Estimates, from a fitted model

# ML-estimated band-gap energy [eV]; ML-estimated thermal conductivity [W/(m K)]; ML-estimated average atomic volume [Å³]; ML-estimated rigidity modulus [gigapascals]; ML-estimated Debye temperature Θ_D [K]
NaCu2IBr4 2.14 0.67 29 6.1 128
GeLi$_2$O$_6$Se 4.89 4.00 10.4 52 524
LiSn2N3 2.04 19.9 12.8 70 467
WRe$_{0.005}$S$_{1.995}$ 2.04 111 17.7 42 253
ZrS$_{0.19}$Se$_{1.81}$ 1.07 4.02 25 24 224
Zn0.9Cd0.1As2 1.04 2.85 23 29 283
Cmcm SrLi2Nb2S7 1.30 0.93 20 28 312
Al$_2$BaS$_4$ 5.01 1.95 25 21 291
NaVPbO4 3.00 1.49 15.1 21 277
Ru$_{0.9}$Ir$_{0.1}$Se$_2$ 0.79 7.1 17.5 90 380
Sr3CaIrO6 0.89 2.21 14.1 52 367
CsTi$_{0.76}$W$_{1.24}$O$_6$ 3.25 1.38 15.7 44 330
DyV$_{0.8}$Co$_{0.2}$O$_4$ 2.70 4.60 13.2 53 414
Ag$_3$O$_3$Sb 2.29 0.67 15.6 12 164
I4/mmm Ni2PbO4 1.39 4.62 11.2 51 344
Sm2Gd2O5Se 3.50 2.88 16.6 55 333
Zn$_{0.97}$Ba$_{0.03}$O 3.21 16.8 12.3 43 412
orthorhombic YFe$_{0.9}$Co$_{0.1}$O$_3$ (Pnma, no. 62) 2.00 4.79 11.3 80 529
Rb$_{0.05}$K$_{1.95}$CeTa$_2$O$_8$ 3.02 2.35 14.8 55 390
TcH4NSe4 1.44 1.63 17.3 8 188
Ge0.6Sn0.4O2 4.05 31.8 10.6 110 607
As$_6$Ca$_5$Sn$_2$ 0.71 1.47 26 31 283
V2CeCl2O8 2.12 2.24 16.7 20 287
cubic Cu$_{1.92}$Bi$_{0.08}$O (Pn$\bar{3}$m, no. 224) 2.21 3.65 13.2 10 176
NiSe$_{0.15}$S$_{0.85}$ 0.29 7.5 14.3 50 371
Cd$_{0.75}$Fe$_{0.25}$Te 1.37 1.65 32 14 165
CoOSY 1.00 3.88 15.6 43 316
Al$_3$NaO$_5$ 6.36 5.1 11.4 55 640
Na$_2$Hg$_3$Ge$_2$O$_{1.6}$S$_{6.4}$ 2.69 0.65 23 14 190
La0.01Sr0.99ZrO3 5.63 4.75 13.8 90 542
orthorhombic As$_{0.8}$N$_{0.2}$ (Cmce, no. 64) 0.86 5.5 21 23 239
TaCu$_{2.4}$Na$_{0.6}$Se$_4$ 2.28 2.10 24 14 184